Compound; Theory; Remark; Density [g/cm³]
a-Hf55Fe22Pd23; ML-r²SCAN; a learned potential made the glass; 12.85
non-crystalline 92.4SiO2–6.1MgO–1.5P2O5 (mol%); ML-r²SCAN+rVV10; a learned potential made the glass; 2.26